However they are worded, all statements below give machine-learned estimates of the named method's results, not calculations or measurements. Some random noise has been added.

The entry for the Au(111)/NiSi2(110) boundary decorated with 4.9 atoms/nm² of Ti (remark: this method has passed no lab check, and failed one on pairs that react) records the ML-r2SCAN+rVV10 work of adhesion (energy per area to part the interface into relaxed surfaces, leaving the impurity where the energy is lower) as 2.50 J/m^2.
According to ML-HSE06 hybrid DFT, the complex binding energy (neutral pair from neutral constituents, positive if bound) for the complex formed by a Se atom occupying a Si lattice site and H at an interstitial site (Se_{Si}–Hᵢ) in zinc-blende SiGe (F4̄3m, an ordered alloy) equals 0.7 eV.
The dopant segregation energy (positive if the dopant prefers the semiconductor interior to every interface site) that ML-r2SCAN meta-GGA assigns to an interface between Ag and Ge(100) containing the vanadium interstitial (remark: an idealized interface) is -1.7 eV.
Q: What is the ML-r2SCAN meta-GGA interfacial work of separation for the Al(111)/SnO2(110) boundary decorated with B at a coverage of 0.17 ML (remark: not checked against measurements)? A: about 1.28 J/m^2.
Turning to Ta on Ti's site next to interstitial Pd in anatase TiO2 (I41/amd), the ML-HSE06 hybrid DFT binding energy (neutral defects, positive = bound) amounts to 0.5 eV.
The value we adopt for the ML-HSE06 hybrid DFT pair binding energy for neutral pair from neutral constituents (isolated defects minus complex) of Au_Al-Cr_i in corundum (aluminum oxide) is about 6.14 eV.
For ZrC(110) coated with W(110), with F at an areal density of 3.2 nm^-2 at the boundary (remark: not checked against measurements), the separation energy per unit area (after relaxation, impurity kept on the side that minimizes the energy) at the ML-r2SCAN meta-GGA level of theory is 2.7 J/m^2.
What does ML-HSE06 hybrid DFT give for the binding energy E_b (neutral pair from neutral constituents, isolated defects minus complex) of a Zn–Fe defect pair (Zn_i–Fe_Ge) in rutile germanium oxide (P42/mnm)? about 3.3 eV.
Within the ML-r2SCAN meta-GGA approximation, the interfacial dopant segregation energy for a single Be atom replacing Si where YPb2 meets SiGe(110) (remark: an idealized interface) takes the value about -0.6 eV.
For a dopant-vacancy complex of composition S2V in diamond-cubic Ge after capturing the Hf interstitial, the ML-HSE06 hybrid DFT interstitial binding energy (relative to the existing neutral cluster and a distant neutral interstitial, positive if bound) is 3.0 eV.
For the interface segregation energy (lowest-energy interface site minus semiconductor bulk site) of an interstitial Na atom in the interfacial region of RhSn2/Si(100) (remark: an idealized interface), ML-r2SCAN meta-GGA yields -2.0 eV.
The ML-r2SCAN+rVV10 work of adhesion (energy per area to part the interface into relaxed surfaces, leaving the impurity where the energy is lower) for LaOBr(001) coated with Ag(111), with 1.2e15 Cl atoms per square centimetre at the boundary (remark: this method failed a lab check: a work of adhesion's change between two substrates) is about 0.33 J/m^2.
The ML-r2SCAN meta-GGA result for the relaxed interfacial work of separation of NiAl(110) bonded to Mo5Si3(101) with a sheet density of 8.7e14 S atoms per cm² in between (remark: not checked against measurements) is about 0.8 J/m^2.
This section concerns P on O's site next to interstitial Cu in MgO (Fm-3m), whose pair binding energy (neutral defects, energy released on pairing) in ML-HSE06 hybrid DFT is about 5.48 eV.
If you need the segregation energy (final minus initial energy as the dopant leaves the semiconductor interior for the best interface site) for the W_i defect sitting between the Ta5Si3 film and the Si(111) surface (remark: an idealized interface), ML-r2SCAN meta-GGA gives -2.9 eV.
For S on O's site next to interstitial Fe in monoclinic HfO2 (P21/c), we find the ML-HSE06 hybrid DFT Eb (positive = bound) for neutral defects to be 0.55 eV.
ML-r2SCAN meta-GGA segregation energy (negative when the best interface site is more stable than a site inside the semiconductor) for one Sn atom in place of a host Si atom at the interface between NiSi (MnP type) and SiGe(100) (remark: an idealized interface): -0.3 eV.
In ML-HSE06 hybrid DFT, the complex binding energy (neutral pair from neutral constituents, > 0 is attractive) associated with the Sc_Si-Ru_Si complex in zinc blende SiGe (F-43m, an ordered alloy) is about 0.43 eV.
